According to ML-r2SCANh, tetragonal GaIn2As3 in I-4m2, tetragonal has a static dielectric constant of 14.7.